Machine-learning estimates, not calculations

Q: What does estimated r²SCAN+rVV10 give for Mo(111)/VTc(110)?
A: The W_sep is 4.76 J m⁻².

Task: estimate the estimated r²SCAN+rVV10 result for Co2MnSi(111)/LaPb3(111).
Answer: W_sep 2.49 J m⁻²

Q: What does estimated r²SCAN+rVV10 give for Fm-3m Cu(110) on I4/mmm TiAl3(101)?
A: The W_sep is 3.68 J m⁻².

Q: What does estimated r²SCAN+rVV10 give for Pm-3m SrHg(100) on I4mm BaSrTi2O6(110) [perovskite (100)] (remark: this method failed a lab check: work of separation)?
A: The W_sep is 2.75 J m⁻².

Task: estimate the estimated r²SCAN+rVV10 result for a film of CuAu(101) on C(110) (diamond structure) (remark: this method failed its lab check).
Answer: W_sep 2.49 J m⁻²

Q: What does estimated r²SCAN+rVV10 give for NbRh3(110)/Ga2Se3(010) (remark: this method failed a lab check: work of separation)?
A: The W_sep is 2.83 J m⁻².

Task: estimate the estimated r²SCAN+rVV10 result for Fm-3m LaS(100) on I41/amd Mo2N(100).
Answer: W_sep 1.69 J m⁻²

Task: estimate the estimated r²SCAN+rVV10 result for NbAs(001)/Nb5Se4(100).
Answer: W_sep 2.22 J m⁻²

Task: estimate the estimated r²SCAN+rVV10 result for LaRh2(100)/YB2(11-20).
Answer: W_sep 3.12 J m⁻²

Task: estimate the estimated r²SCAN+rVV10 result for cubic C(110)/SrBi2O4(100).
Answer: W_sep 0.75 J m⁻²

Task: estimate the estimated r²SCAN+rVV10 result for HfN(100)/LaCuO2(11-20) (remark: this method failed a lab check: work of separation).
Answer: W_sep 1.62 J m⁻²

Task: estimate the estimated r²SCAN+rVV10 result for R-3m Bi3Se4(0001) on I-42d CuAlTe2(110) (remark: this method failed a lab check: work of separation).
Answer: W_sep 0.46 J m⁻²

Q: What does estimated r²SCAN+rVV10 give for TiRe(100)/NaInS2(10-14) (remark: this method failed a lab check: work of separation)?
A: The W_sep is 2.16 J m⁻².

Task: estimate the estimated r²SCAN+rVV10 result for HfB12(111)/Be(0001).
Answer: W_sep 4.2 J m⁻²

Q: What does estimated r²SCAN+rVV10 give for Na2PtO2(011)/MgV2O6(001)?
A: The W_sep is 0.87 J m⁻².

Q: What does estimated r²SCAN+rVV10 give for LuPd(110)/LaMg3(110)?
A: The W_sep is 1.91 J m⁻².